Machine-learning estimates for possibly hypothetical materials:

Co3Si (#225), (110) surface / an ML model of the study of adsorption in HSE06 (starting from r2SCAN's structures) / adsorption energy of H by HSE06: -0.79 eV
Np2AsSe3 (#164), (0001) surface / ML-r2SCAN+rVV10 / work function: 5.71 eV